Mg3ZrO5 in C2/m, #12 / ML-HSE06 with spin-orbit coupling where it matters, over all directions / average electron effective mass: 0.84 mₑ